Estimates for ideal, clean interfaces

{"formula": "monoclinic molybdenum dioxide (10-1)/cubic YIr2(110)", "xc": "surrogate r²SCAN+rVV10", "ideal work of separation (W_sep) [J/m²]": 2.59}
{"formula": "Fm-3m Pd(100) on I41/amd YSi2(103)", "xc": "surrogate r²SCAN+rVV10", "ideal work of separation (W_sep) [J/m²]": 4.48}
{"formula": "cubic YZn(100)/cubic actinium dihydride (111)", "xc": "surrogate r²SCAN+rVV10", "ideal work of separation (W_sep) [J/m²]": 1.73}
{"formula": "body-centered cubic sodium(110)/silica(100) (P4_12_12)", "xc": "surrogate r²SCAN+rVV10", "remark": "this method failed a lab check: work of separation", "ideal work of separation (W_sep) [J/m²]": 2.66}
{"formula": "rhombohedral Ba3As2O8(0001)/hexagonal potassium phosphide (0001)", "xc": "surrogate r²SCAN+rVV10", "ideal work of separation (W_sep) [J/m²]": 0.99}
{"formula": "orthorhombic Sr2Sn(001)/tetragonal lanthanum copper oxyselenide (100)", "xc": "surrogate r²SCAN+rVV10", "ideal work of separation (W_sep) [J/m²]": 1.27}
{"formula": "cubic YZn(111)/3C-Ag(111)", "xc": "surrogate r²SCAN+rVV10", "ideal work of separation (W_sep) [J/m²]": 2.28}
{"formula": "cubic ruthenium monosilicide (110)/orthorhombic gadolinium scandate (001)", "xc": "surrogate r²SCAN+rVV10", "ideal work of separation (W_sep) [J/m²]": 1.97}